melt-quenched amorphous 47.2SiO2·16.1Al2O3·28.6MgO·8.1La2O3 by an ML model of a learned potential => density ρ 3.2 g/cc
SnO2 (101) with a MgAl2O4 (110) overlayer, fit 3 by ML-r2SCAN+rVV10 with HSE06 band edges => barrier height for holes going from the film to the substrate 0.0 eV
melt-quenched amorphous 61.7HfO2·31.9ZrO2·6.4B2O3 by ML-DFT-r2SCAN (remark: a learned potential made the glass) => εs 19
BiCa3P (10-14) surface (space group R-3c) by ML-DFT-r2SCAN => surface energy γ 0.7 J/m²
GePd2Sb4 (space group C2/m) by ML-DFT-r2SCAN => predicted VBM–CBM gap 0.0 eV
NbLi3S4 (space group P-43m), point defect S_{i} by ML-r2SCAN with HSE06 band edges (remark: further charges may be stable) => ε(+/0) − Ev 0.4 eV
AuZn in contact with AlSb (001) by ML-DFT-r2SCAN => interface energy 0.4 J/m²
NiZn on Si(110) by ML-DFT-r2SCAN => interface energy 0.2 J/m²